Q: What does ML-DFT (r2SCAN) give for ZnPt2Ba3 (Pnma, No. 62)?
A: The bulk resistivity × electron mean free path is 49.4 ×10⁻¹⁶ Ω m².

Q: What does ML-DFT (r2SCAN) give for AlRu4GeC2 (P-6m2, No. 187)?
A: The bulk resistivity × electron mean free path is 14.3 ×10⁻¹⁶ Ω m².

Q: What does ML-DFT (r2SCAN) give for Cu2LaHfP2 (P-3m1, No. 164)?
A: The bulk resistivity × electron mean free path is 16.8 ×10⁻¹⁶ Ω m².

Q: What does ML-DFT (r2SCAN) give for Ir2Sc7Se2 (Imm2, No. 44)?
A: The bulk resistivity × electron mean free path is 45.8 ×10⁻¹⁶ Ω m².

Task: estimate the ML-DFT (r2SCAN) result for In12ScU3 (Cmc21, No. 36).
Answer: bulk resistivity × electron mean free path 26.6 ×10⁻¹⁶ Ω m²

Q: What does ML-DFT (r2SCAN) give for VMn2Ge (Fm-3m, No. 225)?
A: The bulk resistivity × electron mean free path is 16.4 ×10⁻¹⁶ Ω m².

Q: What does ML-r²SCAN+rVV10 give for SrAu (P63/mmc)?
A: The bulk resistivity × electron mean free path is 21.3 ×10⁻¹⁶ Ω m².

Q: What does ML-DFT (r2SCAN) give for Mn5V4Sc (P4/mmm, No. 123)?
A: The bulk resistivity × electron mean free path is 14.5 ×10⁻¹⁶ Ω m².

Q: What does ML-DFT (r2SCAN) give for AlIn2PtRh2Zr3 (Amm2, No. 38)?
A: The bulk resistivity × electron mean free path is 22.8 ×10⁻¹⁶ Ω m².

Q: What does ML-DFT (r2SCAN) give for Au3NaH2 (Pm, No. 6)?
A: The bulk resistivity × electron mean free path is 21.4 ×10⁻¹⁶ Ω m².

Q: What does ML-DFT (r2SCAN) give for Ca3ZrSc3N8 (R-3m)?
A: The bulk resistivity × electron mean free path is 27.6 ×10⁻¹⁶ Ω m².

Q: What does ML-DFT (r2SCAN) give for PdDy4NS2 (P2/m, No. 10)?
A: The bulk resistivity × electron mean free path is 23.9 ×10⁻¹⁶ Ω m².

Q: What does ML-DFT (r2SCAN) give for Ir2Y2Se (I4/mmm, No. 139)?
A: The bulk resistivity × electron mean free path is 27.7 ×10⁻¹⁶ Ω m².

Q: What does ML-DFT (r2SCAN) give for Rh4YLa6 (P1, No. 1)?
A: The bulk resistivity × electron mean free path is 33.2 ×10⁻¹⁶ Ω m².

Task: estimate the ML-DFT (r2SCAN) result for Al6Gd2Ca (P6/mmm, No. 191).
Answer: bulk resistivity × electron mean free path 17.9 ×10⁻¹⁶ Ω m²

Q: What does ML-DFT (r2SCAN) give for Ni2RhCoLa6 (R3, No. 146)?
A: The bulk resistivity × electron mean free path is 28.7 ×10⁻¹⁶ Ω m².

Q: What does ML-DFT (r2SCAN) give for PdV6 (R-3, No. 148)?
A: The bulk resistivity × electron mean free path is 11.1 ×10⁻¹⁶ Ω m².

Task: estimate the ML-DFT (r2SCAN) result for Cu3S2 (R-3m, No. 166).
Answer: bulk resistivity × electron mean free path 18.8 ×10⁻¹⁶ Ω m²

Q: What does ML-DFT (r2SCAN) give for Ca3Si2Se2 (I4/mmm)?
A: The bulk resistivity × electron mean free path is 34.5 ×10⁻¹⁶ Ω m².

Q: What does ML-DFT (r2SCAN) give for CaFeP (P-3m1, No. 164)?
A: The bulk resistivity × electron mean free path is 42.2 ×10⁻¹⁶ Ω m².

Task: estimate the ML-DFT (r2SCAN) result for CoVSi (P-6m2, No. 187).
Answer: bulk resistivity × electron mean free path 16.2 ×10⁻¹⁶ Ω m²

Q: What does ML-DFT (r2SCAN) give for Mg2U2In4Sn7Ir2 (R3m)?
A: The bulk resistivity × electron mean free path is 34.4 ×10⁻¹⁶ Ω m².

Q: What does ML-DFT (r2SCAN) give for Mn3ZrAg2 (P42/nmc)?
A: The bulk resistivity × electron mean free path is 21.9 ×10⁻¹⁶ Ω m².

Task: estimate the ML-DFT (r2SCAN) result for GaPtPd (Pnma, No. 62).
Answer: bulk resistivity × electron mean free path 14.8 ×10⁻¹⁶ Ω m²

Q: What does ML-DFT (r2SCAN) give for Ag3Y4Ge4 (C2/m, No. 12)?
A: The bulk resistivity × electron mean free path is 35.8 ×10⁻¹⁶ Ω m².

Task: estimate the ML-DFT (r2SCAN) result for InCu2Rh3 (Cmmm, No. 65).
Answer: bulk resistivity × electron mean free path 9.1 ×10⁻¹⁶ Ω m²

Q: What does ML-DFT (r2SCAN) give for NiSrMg (Imma, No. 74)?
A: The bulk resistivity × electron mean free path is 19.1 ×10⁻¹⁶ Ω m².

Task: estimate the ML-DFT (r2SCAN) result for ZnPt15Si8 (I-4m2, No. 119).
Answer: bulk resistivity × electron mean free path 23.9 ×10⁻¹⁶ Ω m²

Task: estimate the ML-DFT (r2SCAN) result for Ag2LaZn2Ga2 (P-4m2).
Answer: bulk resistivity × electron mean free path 13.6 ×10⁻¹⁶ Ω m²

Q: What does ML-DFT (r2SCAN) give for BaZn2In2 (F222)?
A: The bulk resistivity × electron mean free path is 18.7 ×10⁻¹⁶ Ω m².

Task: estimate the ML-DFT (r2SCAN) result for Cd3Ce2La (Pm-3m, No. 221).
Answer: bulk resistivity × electron mean free path 22.2 ×10⁻¹⁶ Ω m²

Q: What does ML-DFT (r2SCAN) give for Hf2ZnSi3Pd3 (P21/c, No. 14)?
A: The bulk resistivity × electron mean free path is 28.6 ×10⁻¹⁶ Ω m².